Estimates, from a fitted model

For each compound: ML-estimated Debye temperature [kelvins]; ML-estimated formation enthalpy [eV atom⁻¹]; ML-estimated melting point [K]
H0.1Re2.9B: 386 -0.20 2562
SrDy2MnO5: 383 -3.31 2139
BaPt4In12: 208 -0.52 1150
Sr2YIrS6: 280 -1.67 1569
LuTa6Sn6: 307 -0.25 1922
Rb3TiNb3F22: 217 -3.32 640
Ta2V2.24Si1.76: 426 -0.54 2493
Sn1.7Bi0.3Cu: 212 -0.05 678
Fe11As8: 327 -0.19 1206
Ca0.2Sr0.8Cu1.86P2: 322 -0.67 1399
YGeS: 351 -1.56 1680
Te2Bi: 156 -0.11 845
ZnGdCuTe3: 191 -0.88 1278
tungsten dioxydifluoride (WO2F2): 271 -2.42 818
CuBi3: 119 0.05 541
Nb0.6Ti0.4FeSb (F-43m, No. 216): 369 -0.39 1649
SrFe0.5Mn1.5As2: 259 -0.74 1566
GaSn0.08Ge0.92Te: 210 -0.37 1014
Al1.01Co0.4653Pt0.0297Ni0.495: 516 -0.62 1667
Ba2Cu2Sb2OF2: 226 -2.00 1247
Pr3Cu3Sb4: 281 -0.88 1655
EuNi2Sb2: 213 -0.65 1473
EuAl2Pd2: 232 -0.85 1430
Ba3CuRu2O9: 339 -2.06 1642
Pd2Y3Cu: 260 -0.64 1364
SeEuGe: 228 -1.40 1467
CePd5Au: 257 -0.55 1581
La3Tl4Pt4: 177 -0.75 1474
Au2V3Sb3 (P-6m2, No. 187): 216 -0.16 1189
WO2.44F0.56: 327 -2.27 1481
LaPdTl4Si2: 174 -0.32 952
NdCuSb (P6_3mc, No. 186): 278 -0.82 1632